LaZrGa [P4/nmm, #129]
functional: ML-r2SCAN
estimated electronic band gap: 0.00 eV

IrPt₃Sb₄ [P-3m1, #164], (0001) slab
functional: ML-RPBE
RPBE-calculated oxygen adsorption energy ΔE_O*: 1.64 eV

LaLuGa₂NiAu₃ [Pc, #7]
functional: ML-r2SCAN
estimated electronic band gap: 0.00 eV

a-As₃₈S₃₄Sb₁₇Se₁₁
functional: ML-r²SCAN+D3
remark: a learned potential made the glass
energy of formation per atom: -0.06 eV/atom

a-Sc₀.₇B₀.₃O₀.₉₁N₀.₃₉ on a 4H-SiC substrate
functional: ML-r²SCAN with hybrid band edges
remark: a learned potential made the glass; this method failed a lab check
conduction band offset (Sc₀.₇B₀.₃O₀.₉₁N₀.₃₉ relative to 4H-SiC): 0.64 eV

ZnTiO₃ [Pm-3m, #221], (210) slab, from the bulk band edges
functional: ML-r2SCAN
ionization potential (IP): 6.57 eV

La₃AgO₅ [R3m, #160], La_Ag + Ag_La antisite pair, charge: 0
functional: ML-r2SCAN
swap energy ΔE_swap for two nearby atoms: 1.85 eV

MgCN₂ [I-42d, #122]
functional: ML-r²SCAN+rVV10
modulus of rigidity: 15.6 GPa

ZrC(001)–Pt(001) interface
functional: ML-r²SCAN+rVV10
remark: this method failed a lab check
separation work: 3.69 J m⁻²

Pr2Al6Ni2PdAu5 [Cmcm], (101) surface
functional: ML-r2SCAN
E_vac − EF: 4.10 eV

Rh2Ge3Se3 [R-3], I on Se's site, in the growth that favours it most
functional: ML-r²SCAN with HSE06 band edges
remark: further charges may be stable
formation energy for EF in the middle of the band gap: 2.09 eV

As2S3 [P21/c], Ge on As's site, in the growth that favours it most
functional: ML-r²SCAN+rVV10 with HSE06 band edges
remark: further charges may be stable
formation energy for EF in the middle of the band gap: 0.91 eV

Mn₂WO₅ [I2₁3, #199]
functional: ML-TASK
estimated electronic band gap: 2.31 eV

Ba₃Ga₂As₄ [C2/m, #12]
functional: ML-r²SCAN+rVV10
incompressibility: 42.2 GPa

CeSi [Pnma, #62], (210) slab
functional: ML-r2SCAN
E_vac − EF: 3.21 eV

Tm₂RuB₆ [P-31c, #163], (10-11) slab
functional: ML-r²SCAN+rVV10
specific surface energy: 2.81 J m⁻²

monolayer SnSe2 on V(110)
functional: ML-r²SCAN+rVV10 with HSE06 band edges
remark: this method failed a lab check
n-type SBH: 0.58 eV

OsB₂/Ge(110) Schottky contact
functional: ML-r²SCAN with HSE06 band edges
remark: this method failed a lab check
n-type SBH: 0.52 eV

ZnO(11−20)–Li(110) interface
functional: ML-r²SCAN+rVV10
remark: this method failed a lab check
separation work: 1.89 J m⁻²

ordered MgIn₀.₅Ga₄.₅ [P4/mmm, #123]
functional: ML-r2SCAN
electron-phonon resistivity at 300 K: 12.2 μΩ-cm

CaGe₂O₅ [Pmmn, #59]
functional: ML-r2SCAN
high-frequency relative permittivity: 3.41

TiSeOF4 [P-1]
functional: ML-r²SCAN and r²SCAN+rVV10
static dielectric constant: 9.3

a-HfSiO₄ covered by Ir, with 4.5 O/nm² at the interface
functional: ML-r2SCAN
remark: a learned potential made the glass; this method failed a lab check
effective work function (EWF): 5.90 eV

NbRuPt₂ [R3m, #160]
functional: ML-r2SCAN
enthalpy of formation: -0.49 eV/atom